amorphous Si54Zr46 oxynitride with 47% N by ML-r²SCAN+rVV10 (remark: a learned potential made the glass) => Young's modulus 141 GPa
Rh [Fm-3m], dilute Cr solute by ML-DFT-r2SCAN => heat of solution from its element -0.57 eV
Cl3HRu [I4/m], T/K = 300 by ML-DFT-r2SCAN => isotopically pure lattice thermal conductivity 4.7 W/(m K)
ZrAuInGa [Pmmm] by ML-DFT-r2SCAN => bulk modulus 115 GPa